Values estimated by a neural network for known or invented materials.

C4OZr5 (space group #166), diffusion of interstitial C, path: the easiest by ML-r2SCAN+rVV10 on a learned potential's paths -> diffusion energy barrier 1.0 eV
Nb6O40SbTaV8 (space group #6) by ML-r2SCAN -> electron effective mass m* 1.0 m_0
amorphous CaWOx (Ca:W = 67:33) by ML-r2SCAN+rVV10 (remark: a learned potential made the glass) -> E 57 GPa
Cd4O3Se (space group #31), O self-interstitial by ML-r2SCAN+rVV10 with HSE06 band edges (remark: further charges may be stable) -> (+1/0) level relative to the valence band maximum 0.6 eV
K2MnSe2 (space group Ibam) by ML-r2SCAN+rVV10 -> hole effective mass m_h* 6 m_0
amorphous Sc90Si10 oxynitride with 32% N by ML-r2SCAN+rVV10 (remark: a learned potential made the glass) -> E 144 GPa
Si5C4N (space group Immm), neutral Si vacancy, Si-rich by ML-r2SCAN -> E_f 2.6 eV
amorphous B-Y-La-Zr-O-N (cation ratio B:Y:La:Zr = 48:23:23:6, N/(N+O) = 0.2) by ML-r2SCAN with HSE06's shift (remark: a learned potential made the glass; this method failed a lab check) -> estimated E_g (Tauc) 4.4 eV
amorphous Al oxynitride with 37% N by an ML model of a learned potential -> mass density ρ_m 3.0 g/cc
C15H17Cl2NO2 (space group #2) by ML-HSE06 -> estimated E_gap 4.1 eV
CrGe2NO2 (space group #25) by ML-r2SCAN -> estimated E_gap 0.0 eV
Ag2BeGeSe4 (space group #82) by ML-r2SCAN (remark: without LO-TO splitting) -> ω_max(Γ) 444 cm⁻¹
Y2Hf2O5Se2 (space group I4/mmm), I on Se's site by ML-r2SCAN with HSE06 band edges (remark: further charges may be stable) -> (+1/0) level relative to the valence band maximum 2.9 eV
Ti6V2Pt6O29 (space group Fmmm) by ML-r2SCAN+U -> electron effective mass m* 1.0 m_0
AgO2Se6Y5 (space group #2), Y antisite on the Ag site, in the growth environment that most promotes this defect by ML-r2SCAN+rVV10 with HSE06 band edges (remark: further charges may be stable) -> formation energy with the Fermi level at midgap 2.6 eV
α-HfMo2O8, H interstitial by ML-DD-RSH-CAM (remark: further charges may be stable) -> (+1/0) level relative to the valence band maximum 4.6 eV
a-HfSiO4 with a Pt3Hf overlayer by ML-r2SCAN (remark: a learned potential made the glass; this method failed a lab check) -> effective work function (EWF) 4.8 eV
AlCuSSe (space group #24), N substituting for S by ML-DD-RSH-CAM (remark: further charges may be stable) -> (0/−1) level relative to the valence band maximum 1.4 eV
Cd3BeTe4 (space group P-43m), (100) surface by an ML model of the study of adsorption in HSE06+D4 (starting from r2SCAN's structures) -> energy change on oxygen adsorption using the HSE06 hybrid functional with Grimme's D4 dispersion 1.1 eV
Au4Cl (space group #166), (01-12) face by ML-r2SCAN -> surface energy γ 0.4 J m⁻²
Ag2BaS4Si (space group #7) by ML-r2SCAN -> high-frequency dielectric constant 5.5
Rb3Cr(O2)4 (space group I-42m) by ML-r2SCAN (remark: without LO-TO splitting) -> ω_max(Γ) 969 cm⁻¹
GaSnV2 (space group #216) by ML-r2SCAN -> estimated E_gap 0.0 eV
amorphous Ge25As8Se67 by an ML model of a learned potential -> mass density ρ_m 3.9 g/cc
Ag2CdS4Si (space group #13) by ML-GW (G0W0@r2SCAN) -> estimated E_gap 2.4 eV
Al0.6875Ga0.3125As/Al0.875Ga0.125As on AlAs0.875Sb0.125(001) by ML-HSE06 + SOC (remark: this method failed a lab check) -> CBO (second layer relative to the first layer) -0.1 eV
Na(110) in contact with LaPO4(010) (monazite type) by ML-r2SCAN+rVV10 with HSE06 band edges -> electron Schottky barrier 1.9 eV
Cl2OPd2 (space group #141), (101) face, from the bulk band edges by ML-r2SCAN -> IP 6.4 eV
Cr in Ti at 400 K by ML-r2SCAN -> grain boundary segregation free energy -0.2 eV
Cu2S2SnTe2Zn (space group #112) by ML-r2SCAN+rVV10 -> bulk modulus B_0 65 GPa
Cr6US8 (space group R-3) by ML-r2SCAN -> heat of formation -1.1 eV atom⁻¹
GdKO2 (space group #166), (01-15) face, from the bulk band edges by ML-r2SCAN -> IP 4.0 eV